Surrogate-model predictions

compound  theory  remark  work of separation W_sep [J/m2]
MoC(101̄0)/YPtSb(100) interface  ML-estimated r²SCAN+rVV10  this method failed a lab check: work of separation  2.6
TiTe₂(0001)/TiGe₂(010) interface  ML-estimated r²SCAN+rVV10  -  0.57
P-3m1 Ni2In3(01-11) on I4/mmm MoSi2(101)  ML-estimated r²SCAN+rVV10  -  2.23
MoC(101̄0)/YCuS₂(001) interface  ML-estimated r²SCAN+rVV10  this method failed a lab check: work of separation  0.92
Pmn21 Cu2ZnSiS4(010) on Fm-3m Cs2TeCl6(111)  ML-estimated r²SCAN+rVV10  -  0.28
R-3m KErTe2(10-14) on P63/mmc Na3P(10-10)  ML-estimated r²SCAN+rVV10  -  0.52
Pmmn Cu3Ge(100) on I-4 BAsO4(100)  ML-estimated r²SCAN+rVV10  this method failed a lab check: work of separation  0.38
I-4 Zr3Te(100) on Pm-3m NdCd(110)  ML-estimated r²SCAN+rVV10  -  2.27
YIr₂(111)/Zr₃Al₃C₅(0001) interface  ML-estimated r²SCAN+rVV10  -  3.07
NbGe₂(101̄1)/YCu₅(101̄0) interface  ML-estimated r²SCAN+rVV10  -  2.63
LiZnP(110)/TlInS₂(101̄2) interface  ML-estimated r²SCAN+rVV10  -  0.78
Cu₂CdSnTe₄(001)/CsF(100) interface  ML-estimated r²SCAN+rVV10  -  0.33
Nb(110)/K₂PdCl₄(100) interface  ML-estimated r²SCAN+rVV10  this method failed a lab check: work of separation  1.91
Zr(0001)/TmIn₃(110) interface  ML-estimated r²SCAN+rVV10  -  2.68
MoSe₂(0001)/ScF₃(100) interface  ML-estimated r²SCAN+rVV10  -  0.23
P21/c MoO2(100) on P63/mmc MoSe2(0001)  ML-estimated r²SCAN+rVV10  this method failed a lab check: work of separation  0.53